Estimates, from a fitted model

For each compound: ML-estimated band gap energy [eV]; ML-estimated bulk modulus [GPa]; ML-estimated zero-frequency dielectric constant; ML-estimated Debye θ [K]
NaRhAg0.03O1.97: 1.77 128 10 460
Na2Cd(GeO3)2: 3.86 66 7.4 360
K2VTlS4: 1.96 20.6 12 178
RbLaCd9Te9Se2: 1.43 33.3 12 154
Ag2GePdPbSe5: 0.86 47.6 26 167
AgYSi0.7Ge0.3S4: 2.88 56 12 282
tellurium disulfide (TeS2): 1.82 16.3 16 177
Cu1.98Ba0.02PbO2: 1.82 56 18 209
In1.76Cu0.24Se2.8: 1.19 35.2 12 190
Cd6Te3Fe2S5: 1.46 51 12 195
SrIr3.92Pt0.08In2Ge4: 0.23 142 31 276
CuAl0.66Ga0.34Te2: 1.65 52 10 229
Co3NaSn2O6: 1.63 89 14 351
SmScO2.96S0.04: 5.32 173 24 508
CsSn3HgI3Cl6: 2.74 14.5 18 123
Cu1.82Mn0.18O: 2.36 108 8 226
Ca2CdAs1.94Sb0.06: 1.36 50 17 281
Ba0.9Hg0.1AgAuGeSe4 [C2]: 1.54 36.0 13 157
Y2.85Cr0.15InS6: 1.84 73 15 297
BaBr8Ca3: 6.21 22.3 7.7 172
Ba3Sc2Cu2S2O5 [I4/mmm]: 2.98 90 19 345
Se0.81Te0.19: 1.46 17.1 15 157
La2Mn2Ba0.12Se1.88O3: 1.45 78 26 280
PrH18Br3O9: 5.28 22.6 6.7 274
Cd3SbAsO3: 1.42 62 17 220
Ba1.8Sr1.2V2O8: 3.73 73 15 345
Mg(InTe2)2: 1.56 26.2 11 167
InCuNi2O4: 2.03 160 10 401
La2MnPtO6: 1.35 156 19 339
SnS1.89Se0.11 [P-3m1]: 2.06 30.5 14 226
Cd3BrISe2: 2.32 25.7 10 145
Ga1.24Sb0.76Te0.03: 0.65 55 25 227